Predictions of a model fitted to DFT.

With an ML model of a calculation of effective masses (r²SCAN on HSE06's structure, without spin-orbit coupling), we obtain for Mg₂Sb₂O₇ in Imma, #74 a mean hole effective mass m_h* of 2.3 m_e.

With ML-DFT (r2SCAN), we obtain for Ra₆Ca₃YHO₁₀ in P3̄m1, #164 an ε_∞ of 4.0.

With ML-r²SCAN+rVV10, we obtain for amorphous As23Ag21Se56 (remark: a learned potential made the glass) a density ρ of 5.6 g cm⁻³.

With ML-DFT (r2SCAN), we obtain for CaSc2GaPt3 in Cmm2 (remark: without LO-TO splitting) a highest phonon wavenumber at q = 0 (without LO–TO splitting) of 269 cm⁻¹.

Calculations on amorphous Bi₂O₃-TiO₂-GeO₂ (molar ratio 29.9:58.4:11.7) with ML-DFT (r2SCAN) (remark: a learned potential made the glass) yield an ε(0) of 27.

Calculations on the (101) surface of Hf3CO8 in P2 with ML-r²SCAN+rVV10 yield a surface energy of 1.4 J m-2.

Calculations on La₃Gd₃Au₃C₂Cl₃ in P6/mmm, #191 with ML-DFT (r2SCAN) yield a G of 26 GPa.

Calculations on SrNbSbO₆ in P3̄1c, #163 with ML-DFT (r2SCAN) yield an effective mass (holes) of 5 m_e.

With ML-r²SCAN with HSE06 band edges, we obtain for the interface between NbS and GaP(110) (remark: this method failed a lab check) a Schottky barrier height for electrons of 1.2 eV.

With an ML model of a dielectric-dependent hybrid with spin–orbit coupling, we obtain for a Sr₀.₅Pb₀.₅HfO₃/AgTaO₃ heterostructure, pseudomorphic on SrTiO₃(001) (remark: this method failed a lab check) an electron barrier from Sr₀.₅Pb₀.₅HfO₃ into AgTaO₃ of -1.0 eV.

Calculations on Sr2YCu2GaO7 in Ima2 with ML-hybrid DFT (HSE06) yield an estimated band-gap energy of 2.8 eV.

Calculations on a (111)-oriented ErFe₂Co₂B surface in Cmmm, #65 with ML-DFT (r2SCAN) yield a WF of 4.0 eV.

With ML-DFT (r2SCAN), we obtain for LuNiGa in Pnma a Drude plasma energy ħΩ_p of 3.9 eV.

With ML-DFT-PBEsol, we obtain for Fe₁₅Pt in Pm3̄m, #221 a bulk resistivity at room temperature of 10 μΩ cm.

With ML-DFT (r2SCAN), we obtain for LaY4ScIn2O12 in P-1 (at 300 K) a k_L (no isotope scattering) of 3 W/mK.

Calculations on an In₀.₂₅Al₀.₃₇₅Ga₀.₃₇₅As/In₀.₁₈₇₅Al₀.₈₁₂₅As₀.₅₆₂₅Sb₀.₄₃₇₅ heterostructure, pseudomorphic on GaAs(110) with ML-HSE06 with spin–orbit coupling (remark: this method failed a lab check) yield a hole barrier from In₀.₂₅Al₀.₃₇₅Ga₀.₃₇₅As into In₀.₁₈₇₅Al₀.₈₁₂₅As₀.₅₆₂₅Sb₀.₄₃₇₅ of -0.4 eV.